These calculated values have been blurred a little, so none is exact

Compound	Symmetry	System	Functional	Remark	Result
β-Ga2O3	C2/m	Be on Ga's site next to Ti on Ga's site	approximate hybrid DFT (HSE06)	-	association energy for (Be_Ga-Ti_Ga)• from Be_Ga× + Ti_Ga• (energy cost of separating the pair) -0.11 eV
gallium arsenide (GaAs)	-	(Zn_Ga–As_Ga) defect complex	approximate hybrid DFT (HSE06)	-	association energy for (As_Ga-Zn_Ga)′ from As_Ga× + Zn_Ga′ (energy cost of separating the pair) -0.23 eV
aluminum nitride (AlN)	-	(Ca_Al–C_N) defect complex	approximate hybrid DFT (HSE06)	-	association energy for (C_N-Ca_Al)′′ from C_N′ + Ca_Al′ (energy cost of separating the pair) -0.96 eV
silicon (Si)	-	(Siᵢ–Bi_Si) defect complex	approximate hybrid DFT (HSE06)	-	association energy for Fermi energy at the valence band edge (energy cost of separating the pair) -0.52 eV
quartz (silica)	#154	(Hᵢ–Sn_Si) defect complex	approximate hybrid DFT (HSE06)	-	association energy for (Sn_Si-Hᵢ)• from Sn_Si× + Hᵢ• (energy cost of separating the pair) 0.56 eV
wurtzite GaN	P63mc	F on N's site next to interstitial H	approximate hybrid DFT (HSE06)	-	association energy for neutral pair from neutral constituents (energy cost of separating the pair) 2.01 eV
alpha-aluminum oxide	-	(Ti_Al–Ga_Al) defect complex	approximate hybrid DFT (HSE06)	-	association energy for (Ga_Al-Ti_Al)× from Ga_Al× + Ti_Al× (energy cost of separating the pair) -0.06 eV
monoclinic ZrO2	P21/c	Ca on Zr's site next to Cl on O's site	approximate hybrid DFT (HSE06)	-	association energy for (Ca_Zr-Cl_O)′ from Ca_Zr′′ + Cl_O• (energy cost of separating the pair) 1.06 eV
ferroelectric orthorhombic hafnia	-	(Sr_Hf–Mg_Hf) defect complex	approximate hybrid DFT (HSE06)	-	association energy for (Mg_Hf-Sr_Hf)′′′′ from Mg_Hf′′ + Sr_Hf′′ (energy cost of separating the pair) -0.63 eV
magnesium oxide (MgO)	-	(Hᵢ–V_O) defect complex	approximate hybrid DFT (HSE06)	-	association energy for (V_O-Hᵢ)••• from V_O•• + Hᵢ• (energy cost of separating the pair) -0.79 eV
IGZO (InGaZnO₄)	#10	(V_O–V_In) defect complex, chemically ordered alloy	approximate hybrid DFT (HSE06)	the host may rearrange around v_In–v_O(+2); a lower state of v_In–v_O(+2) may be missing; the host may rearrange around v_In(0)	association energy for (V_In-V_O)•• from V_In× + V_O•• (energy cost of separating the pair) 1.34 eV
indium phosphide (InP)	-	(Hᵢ–N_P) defect complex	approximate hybrid DFT (HSE06)	-	association energy for (N_P-Hᵢ)× from N_P× + Hᵢ• + e⁻ (energy cost of separating the pair) 1.06 eV